Machine-learning estimates, not calculations

α-quartz SiO2 in P3_221, Be_{Si}–Al_{Si} / estimated HSE06 hybrid DFT (remark: shallow levels aren't counted) / (-/2-) thermodynamic transition level above the valence band edge 3.2 eV